# Learned estimates of DFT results (not first-principles results)

| crystal | space group | functional | remark | highest zone-center phonon [cm-1] |
|---|---|---|---|---|
| YNb3Ga4O15 | R3m | ML-r2SCAN | without LO-TO splitting | 905 |